A fitted model's guesses for possibly hypothetical materials (not calculations)

compound & space group & system & theory & remark & valence band maximum below the vacuum level [eV] \\
\hline
Na₄Sb₂Se₅ (001) surface & P1̄ & from the bulk band edges & ML-r²SCAN+rVV10 & - & 4.89 \\
C18H38N4O8 & P-1 & (11-1) surface, from the bulk band edges & ML-r2SCAN meta-GGA & - & 5.94 \\
NpCs₂F₇ (001) surface & C2/c & from the bulk band edges & ML-HSE06 hybrid DFT & - & 8.03 \\
LaTeF & P63/mmc & (10-11) surface, from the bulk band edges & ML-r2SCAN meta-GGA & - & 5.03 \\
GaTlBr₄ (100) surface & P2₁/c & from the bulk band edges & ML-HSE06 hybrid DFT & - & 7.51 \\
Ra₃Se₄S₂O₂₁ (112̄0) surface & P3m1 & from the bulk band edges & ML-HSE06 hybrid DFT & - & 8.81 \\
NbAlO₄ (100) surface & C222₁ & from the bulk band edges & ML-r2SCAN meta-GGA & - & 8.34 \\
LiHSO₄ (010) surface & P2₁/c & from the bulk band edges & ML-HSE06 hybrid DFT & - & 9.03 \\
MoGa₂N₄ (101̄1) surface & R3̄ & from the bulk band edges & ML-HSE06 hybrid DFT & - & 6.75 \\
C6H7ClINO4 & P-1 & (011) surface, from the bulk band edges & ML-HSE06 hybrid DFT & - & 7.03 \\
NbMnTaGd₃O₁₁ (001) surface & P2₁/m & from the bulk band edges & ML-r2SCAN meta-GGA & - & 5.45 \\
ReAlO₄ (311̄) surface & C2/m & from the bulk band edges & ML-HSE06 hybrid DFT & - & 6.66 \\
UTh₂La₂O₁₀ (101̄1) surface & R3̄m & from the bulk band edges & ML-r2SCAN meta-GGA & - & 6.16 \\
PtAu2F6 & P21/c & (11-1) surface, from the bulk band edges & ML-r²SCAN+rVV10 & - & 7.21 \\
AgBaP (101̄2) surface & P6₃/mmc & from the bulk band edges & ML-HSE06 hybrid DFT & - & 3.00 \\
CdBe₂S₃ (110) surface & Cmc2₁ & from the bulk band edges & ML-HSE06 hybrid DFT & - & 6.78 \\
Sn₂NaKI₆ (0001) surface & R3 & from the bulk band edges & ML-r²SCAN+rVV10 & - & 5.29 \\
Ba₃SiS₅ (110) surface & Pnma & from the bulk band edges & ML-r²SCAN+rVV10 & - & 4.53 \\
Cu₃V₂F₁₂·12H₂O (011̄) surface & P1̄ & from the bulk band edges & ML-r²SCAN+U & - & 5.69 \\
CsPrS2 & R-3m & (0001) surface, from the bulk band edges & ML-HSE06 hybrid DFT & 4f levels left out & 2.45 \\
TiAlFeO₅ (001) surface & Cm & from the bulk band edges & ML-HSE06 hybrid DFT & - & 7.47 \\
NdKP₂O₇ (101̄) surface & C2 & from the bulk band edges & ML-r²SCAN+rVV10 & 4f levels left out & 7.29 \\
AgScSe₂O₈ (101̄) surface & C2/m & from the bulk band edges & ML-r2SCAN meta-GGA & - & 7.20 \\
Zn₂K₃F₇ (100) surface & C2 & from the bulk band edges & ML-r²SCAN+U & - & 6.04 \\
C8H10O3 & P-1 & (001) surface, from the bulk band edges & ML-r2SCAN meta-GGA & - & 5.37 \\
NdKTe₂ (100) surface & P1̄ & from the bulk band edges & ML-HSE06 hybrid DFT & 4f levels left out & 4.80 \\
Sb₂Te₃ (0001) surface & R3̄c & from the bulk band edges & ML-HSE06 hybrid DFT & - & 4.59 \\
V₂Ba₃O₈ (110) surface & C2/c & from the bulk band edges & ML-r2SCAN meta-GGA & - & 5.68 \\
Mo₂InCuO₈ (100) surface & C2/c & from the bulk band edges & ML-HSE06 hybrid DFT & - & 5.54 \\
Zn₃N₂ (011̄2) surface & R3̄c & from the bulk band edges & ML-HSE06 hybrid DFT & - & 4.88 \\
Au₂La₄O₉ (100) surface & Pbcn & from the bulk band edges & ML-r²SCAN+rVV10 & - & 4.76 \\
RbSbBrF3 & P-1 & (01-1) surface, from the bulk band edges & ML-HSE06 hybrid DFT & - & 6.82 \\